# Surrogate-model predictions for possibly hypothetical materials

- RbLaW2O8 (space group C2/m): ML-r²SCAN+rVV10 hole effective mass mh* 4.5 m_e
- tricalcium silicate (Ca3SiO5) (space group P4/nmm), (001) surface plane: ML-DFT (r2SCAN) surface energy σ 1.23 J m⁻²
- Co9Ta2Sc (space group R-3m), (Co_Sc + Sc_Co) defect complex, charge: 0: ML-DFT (r2SCAN) formation energy of a pair of neighbouring anti-site defects 1.11 eV
- monolayer PdSe2/Ti3C2Cl2 interface: ML-r²SCAN+rVV10 with HSE06 band edges (remark: this method failed a lab check) n-SBH 0.92 eV
- Bi4Nb2O11 (space group P-1): ML-DFT (r2SCAN) static dielectric constant 74
- GaMgF5 (space group C222_1), point defect In_F: ML-r²SCAN with HSE06 band edges (remark: further charges may be stable) (0/-1) acceptor level above the valence band 6.64 eV
- palladium diselenide (PdSe2) (space group P2_1/c): ML-r²SCAN+rVV10 (remark: without LO-TO splitting) highest Γ-point phonon frequency 264 cm^-1
- interface of K0.5Na0.5NbO3 with Sr0.5Pb0.5TiO3, (001) orientation, at the in-plane lattice constant of KTaO3: an ML model of a dielectric-dependent hybrid with spin–orbit coupling (remark: this method failed a lab check) CBO (second layer − the first layer) 0.50 eV
- GaMgLiTe3 (space group P-1): ML-DFT (r2SCAN) electronic part of the relative permittivity (εel) 5.92
- NiCa4S6 (01-12) surface (space group R-3c), from the bulk band edges: ML-r²SCAN+U ionization potential 3.85 eV
- PdBa (space group P213), (100) surface: ML-DFT (r2SCAN) vacuum work function 2.33 eV
- DyLiS2 (0001) surface (space group R-3m): ML-DFT (r2SCAN) (remark: 4f levels left out) ionization potential 4.92 eV
- interface of In0.1875Ga0.8125As0.625Sb0.375 with Si, (001) orientation, at the in-plane lattice constant of In0.125Ga0.875As: ML-HSE06 with spin–orbit coupling (remark: this method failed a lab check) VBO (first layer − the second layer) 0.59 eV
- SnSbTe2S3 (space group I-42m): ML-r²SCAN+rVV10 enthalpy of formation -0.15 eV atom⁻¹
- iridium (Ir) (space group Fm-3m), Zn as a dilute alloying solute: ML-DFT (r2SCAN) heat of solution with respect to the pure elemental solute -0.20 eV
- Al16Ti6Ge3C15 (0001) surface (space group R-3m): an ML model of the study of adsorption in HSE06 (starting from r²SCAN's structures) HSE06 adsorption energy of H -0.44 eV
- interface of Si0.4375Ge0.5625 with Si0.1875Ge0.8125, (001) orientation, at the in-plane lattice constant of Si: ML-HSE06 with spin–orbit coupling (remark: this method failed a lab check) CBO (second layer − the first layer) 0.11 eV
- RaPr2Cu3O7 (space group I4/mmm): ML-r²SCAN+U hole effective mass mh* 0.65 m_e
- NiRu in contact with ZrO2, with 2 O/nm² at the interface: ML-DFT (r2SCAN) (remark: a learned potential made the glass; this method failed a lab check) effective work function (EWF) 4.66 eV
- amorphous hafnium silicon zirconium magnesium oxide (Si/(Hf+Si+Zr+Mg) = 0.28, Zr/(Hf+Si+Zr+Mg) = 0.2, Mg/(Hf+Si+Zr+Mg) = 0.04): ML-r²SCAN+rVV10 (remark: a learned potential made the glass) E-modulus 117 GPa
- TiNi12As3 (space group P4/mmm): ML-DFT (r2SCAN) plasma frequency ωp 2.82 eV
- monolayer PtTe2/VS2 interface: ML-r²SCAN+rVV10 unrelaxed W_sep 0.34 J m⁻²
- OsVNb2 (100) surface (space group Fm-3m): ML-DFT (r2SCAN) vacuum work function 3.70 eV
- Cr5U4C9 (001) surface (space group I4/mmm): ML-DFT (r2SCAN) vacuum work function 3.35 eV
- cubic HfN (100)/hexagonal SrTa4O11 (11-20): ML-r²SCAN+rVV10 (remark: this method failed a lab check) ideal work of separation (W_sep) 2.00 J m⁻²
- Pb8TiHfO15 (space group P4mm), neutral point defect V_Ti, Ti-rich: ML-DFT (r2SCAN) formation energy 12.61 eV
- BiSbSe3 (space group P2_1/c): ML-r²SCAN+rVV10 predicted bandgap 1.12 eV
- interface of Y0.5Bi0.5ScO3 with BiGaO3, (001) orientation, at the in-plane lattice constant of BiAl0.75Ga0.25O3: an ML model of a dielectric-dependent hybrid with spin–orbit coupling (remark: this method failed a lab check) VBO (first layer − the second layer) 0.12 eV
- MoCa in contact with SiO2: ML-DFT (r2SCAN) (remark: a learned potential made the glass; this method failed a lab check) effective work function (EWF) 3.03 eV
- Sr2MgGa2O6 (01-18) surface (space group R-3m), from the bulk band edges: ML-hybrid DFT (HSE06) ionization potential 6.05 eV
- solid solution of boron in iridium at a temperature of 600 K: ML-DFT (r2SCAN) grain-boundary segregation free energy ΔG_seg -1.67 eV
- KSc12Te15 (space group P-62m): ML-r²SCAN, quasi-harmonic to first order direction-averaged linear expansion coefficient αL(300 K) computed with the r2SCAN functional 15.5 10⁻⁶/K